Machine-learning estimates, not calculations

Crystal  Functional  Remark  Work of separation [J/m²]
Pt2Ge3(001)/AlInN2(010) [wurtzite (10-10)]  surrogate r2SCAN+rVV10  this method failed a lab check: work of separation  2.91
I4/mmm VNi3(001) on Pnma ZrGe(001)  surrogate r2SCAN+rVV10  -  3.41
CdCN2(11-20)/Ag2BaGeS4(110)  surrogate r2SCAN+rVV10  -  0.73
Zn(0001)/RbYS2(10-11)  surrogate r2SCAN+rVV10  this method failed a lab check: work of separation  0.36
P6/mmm SrPd5(10-10) on P-62m TaN(10-10)  surrogate r2SCAN+rVV10  -  4.25
ScS(100)/SiSe2(110)  surrogate r2SCAN+rVV10  this method failed a lab check: work of separation  0.31
Pm-3m SrHg(110) on P21/c Pd7Se2(100)  surrogate r2SCAN+rVV10  -  2.4
P21/m Ir4Si5(100) on F-43m AlSb(110)  surrogate r2SCAN+rVV10  this method failed a lab check: work of separation  1.39
YIr2(100)/SiGe(110)  surrogate r2SCAN+rVV10  this method failed a lab check: work of separation  3.42
SrPd2(110)/Si(100)  surrogate r2SCAN+rVV10  this method failed a lab check: work of separation  3.07
I41/amd Mo2N(100) on P4/mmm NbRu(111)  surrogate r2SCAN+rVV10  -  4.33
Nb3Sn(100)/LuPd(100)  surrogate r2SCAN+rVV10  -  3.2
Y2C(0001)/CoSi(100)  surrogate r2SCAN+rVV10  -  3.32
YGa2(10-11)/ScGe2(010)  surrogate r2SCAN+rVV10  -  2.15
Fm-3m KF(100) on I-4 ZnGa2Se4(100)  surrogate r2SCAN+rVV10  -  0.19
CuAl(11-2)/CsH(110)  surrogate r2SCAN+rVV10  this method failed a lab check: work of separation  1.08